Machine-learning estimates, not calculations

film of orthorhombic TiSi (210) on CrB-type TaB (010) / ML-estimated r²SCAN+rVV10 / work of separation 4.2 J/m²
film of monoclinic Pd7Se2 (10-1) on body-centered cubic V (100) / ML-estimated r²SCAN+rVV10 / work of separation 4.5 J/m²
film of cubic InSb (110) on antifluorite Na2O (110) / ML-estimated r²SCAN+rVV10 / work of separation 0.8 J/m²
film of cubic V3Sn (100) on L12 NbRh3 (100) / ML-estimated r²SCAN+rVV10 / work of separation 4.7 J/m²
Fm-3m ScSb(100) on P-4m2 InGaP2(001) [zincblende (100)] / ML-estimated r²SCAN+rVV10 (remark: this method failed a lab check: work of separation) / work of separation 1.3 J/m²
film of orthorhombic Pt3Ge2 (001) on full-Heusler Co2MnSn (111) / ML-estimated r²SCAN+rVV10 / work of separation 3.3 J/m²
film of tetragonal Pd4S (110) on hexagonal NbN (10-10) / ML-estimated r²SCAN+rVV10 / work of separation 2.2 J/m²
NiAl (110) on a ZrSiO4 (101) (zircon structure) substrate / ML-estimated r²SCAN+rVV10 (remark: this method failed a lab check: a work of adhesion's change between two substrates) / work of separation 1.1 J/m²
film of hexagonal PtSn (10-10) on cubic ZrRh3 (100) / ML-estimated r²SCAN+rVV10 / work of separation 3 J/m²
film of rhombohedral Bi4Se3 (0001) on pyrochlore Bi2Ir2O7 (100) / ML-estimated r²SCAN+rVV10 / work of separation 0.6 J/m²
film of B2 LiTl (110) on tetragonal MoO2 (101) / ML-estimated r²SCAN+rVV10 / work of separation 1.9 J/m²
film of pyrite-type PdSb2 (100) on inverse perovskite Ti3InN (100) / ML-estimated r²SCAN+rVV10 / work of separation 2.1 J/m²
film of cubic NiAl (110) on cubic Fe (110) / ML-estimated r²SCAN+rVV10 / work of separation 4.4 J/m²
film of fluorite-type PtIn2 (111) on cubic ZrRu (111) / ML-estimated r²SCAN+rVV10 / work of separation 4.2 J/m²
film of tetragonal Ti5Se4 (110) on hexagonal Re (10-10) / ML-estimated r²SCAN+rVV10 / work of separation 2.2 J/m²
film of orthorhombic Zr3AlN (001) on M'-type GdTaO4 (010) / ML-estimated r²SCAN+rVV10 (remark: this method failed a lab check: work of separation) / work of separation 1.6 J/m²